Machine-learning estimates, not calculations

formula; system; functional; remark; depth of the +4/+3 level below the CBM [eV]
monoclinic HfO2; Sn on Hf's site next to interstitial Mn; estimated HSE06; shallow levels aren't counted; 4.31